Calculated results with some random noise added

α-quartz SiO2, pair made of substitutional N on the O site and substitutional As on the Si site (NO–AsSi) | approximate hybrid DFT (HSE06) (remark: the host may rearrange around As_Si–N_O(-2)) | transition level below conduction band (0/-2): 1.77 eV
monoclinic Ga2O3, pair made of substitutional Cl on the O site and substitutional Ca on the Ga site (ClO–CaGa) | approximate hybrid DFT (HSE06) | transition level below conduction band (+2/+1): 3.54 eV
Cu2O (copper oxide) (space group Pn-3m), pair made of H at an interstitial site and substitutional Cl on the O site (H_i–Cl_O) | approximate hybrid DFT (HSE06) | transition level below conduction band (+2/+1): 1.3 eV
4H-SiC (space group P63mc), pair made of N at an interstitial site and a C antisite on the Si site (N_i–C_Si) | approximate hybrid DFT (HSE06) (remark: the host may rearrange around C_Si–N_i(+3); C_Si–N_i(+2) can rearrange into a lower defect; the host may rearrange around C_Si–N_i(+2); C_Si–N_i can rearrange into a lower defect) | transition level below conduction band (+3/+2): 3.02 eV
alpha-Al2O3, pair made of the O self-interstitial and substitutional Y on the Al site (O_i–Y_Al) | approximate hybrid DFT (HSE06) | transition level below conduction band (+2/+1): 7.77 eV
GaP (gallium phosphide), pair made of substitutional N on the P site and substitutional N on the P site (NP–NP) | approximate hybrid DFT (HSE06) | transition level below conduction band (0/-1): -0.1 eV
monoclinic ZrO2 (space group P21/c), pair made of substitutional C on the O site and substitutional Al on the Zr site (CO–AlZr) | approximate hybrid DFT (HSE06) (remark: the host may rearrange around Al_Zr–C_O(+5); Al_Zr–C_O(+5) may not be converged) | transition level below conduction band (+5/+3): 3.5 eV
2H-WSe2 (space group P63/mmc), pair made of substitutional Cl on the Se site and substitutional Cl on the Se site (ClSe–ClSe) | approximate hybrid DFT (HSE06) (remark: Cl_Se–Cl_Se(+2) has its parts in two layers) | transition level below conduction band (+2/0): 0.61 eV